Surrogate-model predictions

{"formula": "NaCl-type ThGe(100)/α-ThSiO₄(110) stack", "xc": "estimated r2SCAN+rVV10", "remark": "this method failed a lab check: work of separation", "work of separation [J/m²]": 1.2}
{"formula": "fcc Au(110)/rock-salt LiI(111) stack", "xc": "estimated r2SCAN+rVV10", "remark": "this method failed a lab check: work of separation", "work of separation [J/m²]": 0.7}
{"formula": "cubic GaP(100)/tetragonal AlGaAs₂(100) [zincblende (110)] stack", "xc": "estimated r2SCAN+rVV10", "work of separation [J/m²]": 1.1}
{"formula": "bcc Ta(110)/orthorhombic PtF₄(010) stack", "xc": "estimated r2SCAN+rVV10", "remark": "this method failed a lab check: work of separation", "work of separation [J/m²]": 6.2}
{"formula": "rhombohedral Zr₃O(112̄3)/fcc Al(110) stack", "xc": "estimated r2SCAN+rVV10", "work of separation [J/m²]": 2.9}
{"formula": "Pm-3m TiIr3(100) on I-4 ZnAl2Se4(100)", "xc": "estimated r2SCAN+rVV10", "remark": "this method failed a lab check: work of separation", "work of separation [J/m²]": 2.3}
{"formula": "orthorhombic PbZrO₃(100)/sulvanite-type Cu₃TaTe₄(110) stack", "xc": "estimated r2SCAN+rVV10", "work of separation [J/m²]": 0.5}
{"formula": "P-6m2 MoP(10-11) on P42/mnm RuO2(100)", "xc": "estimated r2SCAN+rVV10", "work of separation [J/m²]": 3.1}
{"formula": "B2 VTc(100)/cubic Laves phase PrPt₂(111) stack", "xc": "estimated r2SCAN+rVV10", "work of separation [J/m²]": 3.8}
{"formula": "monoclinic MoO₂(100)/orthorhombic NdGaO₃(110) stack", "xc": "estimated r2SCAN+rVV10", "remark": "this method failed a lab check: work of separation", "work of separation [J/m²]": 1.8}
{"formula": "P6/mmm NbB2(0001) on P63/mmc NiSb(0001)", "xc": "estimated r2SCAN+rVV10", "work of separation [J/m²]": 4.3}
{"formula": "Pm-3m CoAl(110) on Aem2 Bi2TeO5(100)", "xc": "estimated r2SCAN+rVV10", "remark": "this method failed a lab check: work of separation", "work of separation [J/m²]": 1}
{"formula": "tetragonal SrGa₄(101)/tetragonal MgSiAs₂(100) stack", "xc": "estimated r2SCAN+rVV10", "remark": "this method failed a lab check: work of separation", "work of separation [J/m²]": 1.5}
{"formula": "hexagonal TaSi₂(101̄1)/fcc Al(110) stack", "xc": "estimated r2SCAN+rVV10", "work of separation [J/m²]": 2.3}
{"formula": "cubic YB₆(111)/L12 ThRh₃(100) stack", "xc": "estimated r2SCAN+rVV10", "work of separation [J/m²]": 4}
{"formula": "tetragonal BaTe₂(112)/trigonal La₂O₃(0001) stack", "xc": "estimated r2SCAN+rVV10", "work of separation [J/m²]": 0.7}
{"formula": "rhombohedral Bi₂Te₃(0001)/orthorhombic Ag₃PS₄(010) stack", "xc": "estimated r2SCAN+rVV10", "work of separation [J/m²]": 0.3}
{"formula": "hexagonal Cr₂AlC(101̄0)/fcc Co(100) stack", "xc": "estimated r2SCAN+rVV10", "work of separation [J/m²]": 2.9}
{"formula": "rhombohedral Ge₄As₂Te₇(0001)/orthorhombic Rb₂PtS₂(011) stack", "xc": "estimated r2SCAN+rVV10", "work of separation [J/m²]": 0.3}
{"formula": "hexagonal HfB₂(112̄0)/eulytite-type Bi₄Ge₃O₁₂(100) stack", "xc": "estimated r2SCAN+rVV10", "remark": "this method failed a lab check: work of separation", "work of separation [J/m²]": 1.9}
{"formula": "R-3m NaTlO2(10-14) on Fm-3m CaF2(111)", "xc": "estimated r2SCAN+rVV10", "work of separation [J/m²]": 0.5}
{"formula": "perovskite Ti₃AlC(110)/cubic BaSnO₃(110) stack", "xc": "estimated r2SCAN+rVV10", "remark": "this method failed a lab check: work of separation", "work of separation [J/m²]": 3.9}
{"formula": "monoclinic ZrTe₃(101̄)/monoclinic Ga₂Se₃(010) stack", "xc": "estimated r2SCAN+rVV10", "remark": "this method failed a lab check: work of separation", "work of separation [J/m²]": 0.6}
{"formula": "P6/mmm NdGa2(10-11) on Cmcm KCuO2(110)", "xc": "estimated r2SCAN+rVV10", "remark": "this method failed a lab check: work of separation", "work of separation [J/m²]": 2.5}
{"formula": "Fd-3m LaRh2(100) on Fm-3m ZrC(100)", "xc": "estimated r2SCAN+rVV10", "work of separation [J/m²]": 2.5}
{"formula": "Pm-3m Fe4N(111) on R-3 ZnSnF6(11-20)", "xc": "estimated r2SCAN+rVV10", "remark": "this method failed a lab check: work of separation", "work of separation [J/m²]": 1.5}
{"formula": "rhombohedral NaHoS₂(101̄4)/orthorhombic KO(110) stack", "xc": "estimated r2SCAN+rVV10", "work of separation [J/m²]": 0.7}
{"formula": "tetragonal Mo₃B₂(100)/tetragonal ZnGa₂Te₄(100) stack", "xc": "estimated r2SCAN+rVV10", "remark": "this method failed a lab check: work of separation", "work of separation [J/m²]": 1.9}
{"formula": "trigonal CaMg₂Sb₂(0001)/rhombohedral Ba₂NF(011̄2) stack", "xc": "estimated r2SCAN+rVV10", "work of separation [J/m²]": 0.7}
{"formula": "NaCl-type ThGe(100)/hexagonal Hf(101̄0) stack", "xc": "estimated r2SCAN+rVV10", "work of separation [J/m²]": 2.8}
{"formula": "Pm-3n V3Ge(100) on P-3m1 Co2AlSi2(11-20)", "xc": "estimated r2SCAN+rVV10", "work of separation [J/m²]": 3.5}
{"formula": "fcc Pd(111)/bcc W(110) stack", "xc": "estimated r2SCAN+rVV10", "work of separation [J/m²]": 5.3}